# Predictions of a model fitted to DFT for real and hypothetical materials (not simulated directly)

1. AgO₈Pa₃ in R-3m, (01-15) face: ML-r2SCAN+rVV10 ionization energy 5.9 eV